formula, symmetry, case, method, mean electron effective mass [electron masses]
O48OsPb16Ti3Zr12, P1, -, ML-r²SCAN, 7.8
MnS14Sb6Si2, P3_121, -, ML-r²SCAN, 0.91
Ac3CeK4S8, R-3m, -, ML-r2SCAN+rVV10, 13.4
Br9F18Mo2Si6Sn2, Pnma, -, ML-r²SCAN, 6.5
Br6RbU, R-3m, -, ML-r2SCAN+U, 5.1
P2H26C27Br2N6O3, P-1, -, ML-r2SCAN+rVV10, 10.1
H2MgO8Se2, P2_1/c, -, ML-r²SCAN, 0.61
LaInSn3Se5, R3m, -, ML-r2SCAN+rVV10, 0.32
Ge2RbTe3Tl, P2_13, carriers: electrons, "ML-HSE06 with spin-orbit coupling where it matters, over all directions", 0.83
C9H3BBr4F2N2, P-1, -, ML-r2SCAN+rVV10, 4.4
MgSe, P6_3/mmc, -, ML-r²SCAN, 0.33
Ba3CGa3O14SbSi, P-1, -, ML-r²SCAN, 0.51
CuFe5HgO15Ra3, P2, -, ML-r2SCAN+U, 4.5
AgPH2S4, P42, -, ML-r²SCAN, 1.64
HgSrTe2, P3m1, -, ML-r2SCAN+rVV10, 0.097
MnNiO6Se, Pm-3n, -, ML-r2SCAN+U, 0.79
Ca3YRhO6, R-3c, -, ML-r²SCAN, 5.3
H8N4S30Te10, C2/m, -, ML-r2SCAN+rVV10, 0.86
Ca2LuNbO6, P42_12, -, ML-r²SCAN, 2.9
KCaI3, Pnma, -, "ML-r2SCAN+rVV10, without spin-orbit coupling, over all directions", 0.98
BiCu6O6Pd, C2/m, -, ML-r2SCAN+U, 2.29
C13H15Cl2NO, P21, -, ML-r2SCAN+rVV10, 6.3
BaPdTe, P6_3/mmc, -, ML-r2SCAN+rVV10, 0.41
Fe2S3Sr, Pmc2_1, -, ML-r2SCAN+rVV10, 10.6